Output of a DFT surrogate for real and hypothetical materials.

At the ML-r2SCAN level, the Al_Sc–Sc_Al double antisite in ScGe2Al in No. 225 (charge: 0) shows a defect formation energy E_form of a closely spaced antisite pair of 0.92 eV.

According to ML-r2SCAN, Se and Mg on each other's sites in Mg3O2Se in Cc (charge: 0) has a defect formation energy E_form of a closely spaced antisite pair of 6.92 eV.